Rough figures, taken from calculations and perturbed at random

Ti [P6_3/mmc, no. 194], Ru–vacancy pair moving on the Ti sublattice, hcp / approximate DFT (r2SCAN) / 3D migration energy barrier Em: 0.73 eV
zinc telluride (ZnTe) [F-43m, no. 216], migration of the Mo interstitial, zinc-blende, neutral / approximate hybrid DFT (HSE06) (remark: The search reached its limit of time before it had tried every likely hop, so a lower path is likelier than usual; At the highest saddle the closed shell isn't the lowest electronic state; If the spin changes on the way, to 4 unpaired electrons, the barrier in r2SCAN could be as low as 0.58 eV; If the spin changes on the way, to 4 unpaired electrons, the barrier in HSE06 could be as low as 0.59 eV; If the spin changes on the way, to 2 unpaired electrons, the barrier in r2SCAN in the smaller cell could be as low as 1.16 eV) / 3D migration energy barrier Em: 2.26 eV
yttrium oxide (Y2O3) [Ia-3, no. 206], migration of the Co interstitial, bixbyite, +1 charge state, unpaired electrons: 2 / approximate DFT (r2SCAN) / 3D migration energy barrier Em: 1.05 eV
CdTe [F-43m], F migration by the interstitial mechanism, zinc-blende, charge -1 / approximate DFT (r2SCAN) / 3D migration energy barrier Em: 1.45 eV
ordered In0.5Ga0.5As [P-4m2, no. 115], migration of the Mn interstitial, ordered zinc-blende, +2 charge state, unpaired electrons: 5 / approximate hybrid DFT (HSE06) / migration energy in the (0 0 1) plane: 0.53 eV
AlAs [F-43m], Hf migration by the interstitial mechanism, zinc-blende, charge +1, unpaired electrons: 3 / approximate DFT (r2SCAN) (remark: If the spin changes on the way, to 1 unpaired electrons, the barrier in r2SCAN could be as low as 1.39 eV) / 3D migration energy barrier Em: 2.05 eV
InGaZnO4 [P2/m], Mn migration by the interstitial mechanism, ordered crystalline, charge +3, unpaired electrons: 4 / approximate DFT (r2SCAN) (remark: In r2SCAN a form with the displaced host atom further from the guest, or the host further rearranged, lies up to 0.1 eV below the lowest compact form) / migration barrier height along [0 1 0]: 1.08 eV
gallium antimonide (GaSb) [F-43m, no. 216], migration of the He interstitial, zinc-blende, neutral / approximate DFT (r2SCAN) / 3D migration energy barrier Em: 0.6 eV
indium oxide (In2O3) [Ia-3, no. 206], migration of the vanadium interstitial, bixbyite, +5 charge state / approximate DFT (r2SCAN) / 3D migration energy barrier Em: 1.29 eV
aluminum oxide (Al2O3) [C2/m, no. 12], migration of the Mg interstitial, θ-phase, +2 charge state / approximate DFT (r2SCAN) / migration barrier height along [0 1 0]: 0.63 eV
HfO2 [P21/c], Ag migration by the interstitial mechanism, monoclinic, charge +1 / approximate DFT (r2SCAN) / 3D migration energy barrier Em: 2.52 eV
InP [F-43m], Be migration by the vacancy mechanism, zinc-blende, on In's site, paired with a vacancy of In, charge -4 / approximate hybrid DFT (HSE06) (remark: The guest and the vacancy have formal charges of one sign, so they may repel, and be kept together only by the definition) / 3D migration energy barrier Em: 2.54 eV
Ga2O3 [C2/m], Na migration by the interstitial mechanism, β-phase, charge +1 / approximate DFT (r2SCAN) / migration barrier height along [0 1 0]: 0.37 eV
SiO2 [P3_221, no. 154], migration of the Pt interstitial, α-quartz, +2 charge state / approximate hybrid DFT (HSE06) / migration barrier height along [0 0 1]: 0.63 eV
Si [Fd-3m, no. 227], migration of the Ga interstitial, diamond-cubic, +1 charge state / approximate DFT (r2SCAN) / 3D migration energy barrier Em: 1.24 eV
TiO2 [P42/mnm], Ni migration by the interstitial mechanism, rutile, charge +2, unpaired electrons: 2 / approximate DFT (r2SCAN) (remark: By the program's test, r2SCAN's top is a crossing of two electronic states, and not a smooth saddle) / migration barrier height along [0 0 1]: 0.07 eV
lanthanum oxide (La2O3) [P-3m1, no. 164], migration of the Ga interstitial, hexagonal, +3 charge state / approximate DFT (r2SCAN) (remark: The lowest form's or the saddle's largest moves, in the smaller cell and then in HSE06, add up to over 0.8 Å, so HSE06's value is less sure) / migration energy in the (0 0 1) plane: 0.61 eV
SiC [P6_3mc, no. 186], migration of the Mn interstitial, 4H, +2 charge state, unpaired electrons: 5 / approximate DFT (r2SCAN) / migration energy in the (0 0 1) plane: 2.06 eV
gallium arsenide (GaAs) [F-43m, no. 216], migration of the Pt interstitial, zinc-blende, neutral / approximate hybrid DFT (HSE06) / 3D migration energy barrier Em: 0.52 eV
ZnO [P63mc], S migration by the vacancy mechanism, wurtzite, on O's site, paired with a vacancy of O, charge +2 / approximate DFT (r2SCAN) / migration energy in the (0 0 1) plane: 1.3 eV
scandium oxide (Sc2O3) [Ia-3, no. 206], migration of the Pd interstitial, bixbyite, +2 charge state, unpaired electrons: 2 / approximate hybrid DFT (HSE06) (remark: If the spin changes on the way, to 0 unpaired electrons, the barrier in r2SCAN could be as low as 1.37 eV; If the spin changes on the way, to 0 unpaired electrons, the barrier in HSE06 could be as low as 1.28 eV) / 3D migration energy barrier Em: 1.62 eV
Si2N2O [Cmc2_1, no. 36], migration of the H interstitial, orthorhombic, +1 charge state / approximate hybrid DFT (HSE06) / migration barrier height along [0 0 1]: 1.2 eV
Co [P6_3/mmc, no. 194], migration of the O interstitial, hcp / approximate DFT (r2SCAN) / migration energy in the (0 0 1) plane: 1.05 eV
magnesium oxide (MgO) [Fm-3m, no. 225], Sc–vacancy pair moving on the Mg sublattice, rock-salt, -1 charge state / approximate DFT (r2SCAN) / 3D migration energy barrier Em: 3.03 eV